ML-r2SCAN+rVV10 predicts that the (001) surface of MnBeCd2Hg2S6 in P-1 (from the bulk band edges) has a VBM depth below vacuum of 5.81 eV. ML-r²SCAN predicts that the (311) surface of SrY2O4 in Fd-3m (from the bulk band edges) has a VBM depth below vacuum of 4.71 eV. ML-HSE gives the (010) facet of monoclinic TlSm₄K₃Se₈ in P2₁/c (from the bulk band edges) (remark: 4f levels left out) a VBM depth below vacuum of 4.74 eV. ML-r²SCAN predicts that the (0001) facet of rhombohedral SrLi₃NaB₆O₁₂ in R3̄ (from the bulk band edges) has a VBM depth below vacuum of 5.39 eV. ML-HSE gives the (001) surface of SrLaF5 in P-1 (from the bulk band edges) a VBM depth below vacuum of 9.09 eV. ML-r²SCAN predicts that the (111) surface of CaBiO3 in C2/m (from the bulk band edges) has a VBM depth below vacuum of 5.13 eV. ML-r²SCAN gives the (310) facet of tetragonal GaSrF₅ in I4/m (from the bulk band edges) a VBM depth below vacuum of 9.60 eV. ML-r²SCAN predicts that the (100) facet of monoclinic AlGaBeGeN₄ in Pc (from the bulk band edges) has a VBM depth below vacuum of 6.19 eV. ML-r2SCAN+U+rVV10 gives the (100) facet of monoclinic HgI₂ (mercury diiodide) in C2/m (from the bulk band edges) a VBM depth below vacuum of 6.30 eV. ML-HSE predicts that the (100) facet of orthorhombic Cu₈GeS₆ in Pna2₁ (from the bulk band edges) has a VBM depth below vacuum of 5.86 eV. ML-HSE gives the (001) facet of orthorhombic Cs₉Ag₃Sb₈Pb₄ in Pmmn (from the bulk band edges) a VBM depth below vacuum of 2.60 eV. ML-HSE predicts that the (101̄) facet of monoclinic Ba₂GeSe₄ in P2₁/m (from the bulk band edges) has a VBM depth below vacuum of 4.64 eV. ML-HSE predicts that the (221) facet of tetragonal Cs₃HSe₂S₈ in P4/mbm (from the bulk band edges) has a VBM depth below vacuum of 5.13 eV. ML-r2SCAN+rVV10 predicts that the (10-2) surface of TlSrBr3 in P21/m (from the bulk band edges) has a VBM depth below vacuum of 6.55 eV. ML-r²SCAN gives the (101̄) facet of monoclinic Sr₃WO₆ (tristrontium tungstate) in P2₁/c (from the bulk band edges) a VBM depth below vacuum of 5.95 eV. ML-HSE predicts that the (100) facet of sillenite bismuth silicon oxide (from the bulk band edges) has a VBM depth below vacuum of 5.91 eV. ML-r²SCAN predicts that the (210) facet of orthorhombic Ti₂CaB₂O₈ in Pnma (from the bulk band edges) has a VBM depth below vacuum of 7.45 eV. ML-HSE gives the (101̄4) facet of rhombohedral GdNaSe₂ in R3̄m (from the bulk band edges) a VBM depth below vacuum of 5.54 eV. ML-r²SCAN gives the (101̄1) facet of trigonal Zn₂Mg₆CaSr₃As₈ in P3̄m1 (from the bulk band edges) a VBM depth below vacuum of 3.75 eV. ML-HSE predicts that the (102) facet of monoclinic P₄H₁₃C₈NO₅ in P2₁ (from the bulk band edges) has a VBM depth below vacuum of 6.76 eV. ML-r²SCAN gives the (010) facet of monoclinic GdSr₂AsO₆ in P2₁/c (from the bulk band edges) a VBM depth below vacuum of 6.33 eV. ML-HSE predicts that the (121) facet of tetragonal SrTeO₄ (strontium tellurate) in I4₁/a (from the bulk band edges) has a VBM depth below vacuum of 8.69 eV. ML-r²SCAN predicts that the (001) facet of orthorhombic Ba(OH)₂ (barium dihydroxide) in Pnma (from the bulk band edges) has a VBM depth below vacuum of 5.20 eV. ML-r2SCAN+U gives the (001) facet of monoclinic MnMgSi₂O₆ in C2/c (from the bulk band edges) a VBM depth below vacuum of 5.80 eV. ML-HSE predicts that the (010) facet of orthorhombic AmBO₃ in Pnma (from the bulk band edges) has a VBM depth below vacuum of 5.66 eV. ML-HSE gives the (100) facet of tetragonal Sr₄NaSi₄N₈F in P4nc (from the bulk band edges) a VBM depth below vacuum of 3.43 eV. ML-HSE gives the (001) facet of orthorhombic MnBr₂ (manganous bromide) in Pnma (from the bulk band edges) a VBM depth below vacuum of 7.40 eV. ML-HSE predicts that the (111) surface of LiBiMg7Sn3O16 in P2 (from the bulk band edges) has a VBM depth below vacuum of 7.72 eV. ML-HSE gives the (001) facet of monoclinic TiSrBaSe₄ in P2₁/m (from the bulk band edges) a VBM depth below vacuum of 4.25 eV. ML-HSE predicts that the (100) surface of BiMnO(AsO4) in P21/c (from the bulk band edges) has a VBM depth below vacuum of 5.84 eV. ML-r²SCAN predicts that the (201̄) facet of monoclinic Ca₂P₂O₇ (dicalcium diphosphate) in C2/m (from the bulk band edges) has a VBM depth below vacuum of 7.67 eV. ML-r2SCAN+U predicts that the (010) facet of monoclinic CeTaO₄ (cerium orthotantalate) in C2/c (from the bulk band edges) has a VBM depth below vacuum of 4.43 eV.